# Values estimated by a neural network for materials that may not exist (not calculations)

Calculations on Li (110)/LaScO3 (100) with ML-r2SCAN+rVV10 with HSE06 band edges yield an n-type barrier height of 1.25 eV.
With ML-r2SCAN meta-GGA, we obtain for Li2SiTeS2 in Imm2 (remark: without LO-TO splitting) a top zone-centre optical mode of 544 cm-1.
With ML-r2SCAN meta-GGA, we obtain for a (001)-oriented surface of BaCa5O6 in #12 (from the bulk band edges) an ionization energy of 3.04 eV.
With ML-r2SCAN+rVV10 with HSE06 band edges, we obtain for the Ag_Zn defect in ZnTe in #186 (under the most favorable growth conditions for the defect) (remark: further charges may be stable) a defect formation energy at mid-gap of -0.19 eV.
With an ML model of a dielectric-dependent hybrid + spin-orbit coupling, we obtain for KNbO3/LaAl0.5In0.5O3 on SrHfO3(001) (remark: this method failed a lab check) a CBM of LaAl0.5In0.5O3 relative to KNbO3 of 2.96 eV.
Calculations on Ba6Li2Hf3Se4S11 in #121 with ML-HSE06 hybrid DFT yield a predicted band gap Eg of 1.26 eV.
Calculations on NaBe6Al4SbO15 in R3m with ML-r2SCANh yield a predicted band gap Eg of 5.64 eV.
With ML-r2SCAN+U, we obtain for the Sr–Ti antisite pair in SrTiF5 in #15 (charge: 0) a formation energy of a pair of neighbouring anti-site defects of 2.43 eV.
Calculations on LiCrCuBr3Cl3 in #3 with ML-r2SCAN+U yield a conduction-band effective mass of 5.8 m0.
With ML-HSE06 hybrid DFT, we obtain for a-Se-As-Si (38 at.% As and 5 at.% Si, balance Se) (remark: a learned potential made the glass) a predicted Eg excluding tail states of 2.28 eV.
Calculations on amorphous scandium germanium oxide (Ge/(Sc+Ge) = 0.38) with an ML model of a learned potential yield a specific mass of 3.86 g/cm^3.
Calculations on Ti4V2O9 in #9 with ML-r2SCAN+U yield a modulus of elasticity in shear of 82 GPa.
With ML-r2SCAN+rVV10 with HSE06 band edges, we obtain for CuAu (101)/ZnO (11−20) an n-type barrier height of 0.38 eV.
With ML-r2SCAN meta-GGA, we obtain for Hf6N in #148 a room-temperature resistivity of 84 μΩ cm.
Calculations on La2Au4Ga5 in #69 with ML-r2SCAN meta-GGA yield a Drude plasma frequency of 3.92 eV.
With ML-HSE06 + spin-orbit coupling, we obtain for In0.125Al0.75Ga0.125N/In0.125Al0.25Ga0.625N on GaN(0001) (remark: this method failed a lab check) a CBM of In0.125Al0.25Ga0.625N relative to In0.125Al0.75Ga0.125N of -0.57 eV.
With an ML model of a learned potential, we obtain for amorphous Si18Ge11Se71 a specific mass of 3.38 g/cm^3.
With an ML model of a dielectric-dependent hybrid + spin-orbit coupling, we obtain for β-Al1.25In0.25Ga0.5O3/β-In0.25Ga1.75O3 on β-Al0.25Ga1.75O3(010) (remark: this method failed a lab check) a CBM of β-In0.25Ga1.75O3 relative to β-Al1.25In0.25Ga0.5O3 of -0.99 eV.
With ML-HSE06 hybrid DFT, we obtain for BeZnHgTe3 in #9 an ε∞ of 8.3.
With ML-HSE06 hybrid DFT, we obtain for Sr3Zn6CN3 in #140 a predicted band gap Eg of 0.00 eV.
With ML-r2SCAN meta-GGA, we obtain for Ba2MnMoO6 in #225 (300 K) a lattice thermal conductivity without isotope scattering of 3.8 W/(m K).
Calculations on the (100) surface of Sc2GeO5 in Cmcm with ML-r2SCAN meta-GGA yield a γ_surf of 0.98 J/m^2.
Calculations on Ba3AlP3 in #64 (300 K) with ML-r2SCAN+rVV10 yield a lattice thermal conductivity without isotope scattering of 1.45 W/(m K).
With ML-r2SCAN+rVV10, we obtain for hexagonal MgB2 (10-11) on a rhombohedral NaHF2 (01-12) substrate (remark: this method failed a lab check) a work of separation W_sep of 0.50 J/m^2.
Calculations on Cu (111)/brookite-type TiO2 (001) with ML-r2SCAN+rVV10 with HSE06 band edges yield an n-type barrier height of 0.55 eV.
Calculations on a (010)-oriented surface of NiPt4 in #12 with ML-r2SCAN meta-GGA yield a γ_surf of 1.97 J/m^2.
Calculations on Al2SeSBr2 in #111 with ML-HSE06 hybrid DFT yield a predicted band gap Eg of 3.72 eV.
With ML-r2SCAN meta-GGA, we obtain for amorphous Ti42W34C15H9 at 2.811 g/cm³ (remark: a learned potential made the glass) a dielectric constant κ (static) of 16.9.
With ML-r2SCAN+rVV10, we obtain for a (100)-oriented surface of MgCd2Te2S in #44 an ionization energy of 5.91 eV.
Calculations on LiScMo2O8 in #15 (carriers: electrons) with ML-HSE06 with spin-orbit coupling where it matters, over all directions yield a conduction-band effective mass of 2.73 m0.
With ML-r2SCAN on a learned potential's paths, we obtain for Zn interstitial migration in ZnIn2B10O19 in #5 (ion charge: 2, path: the easiest) a migration energy barrier of 1.07 eV.
With ML-r2SCAN meta-GGA, we obtain for the interface between N and amorphous HfSiO4 (remark: a learned potential made the glass) a W_sep (unrelaxed) of 1.32 J/m^2.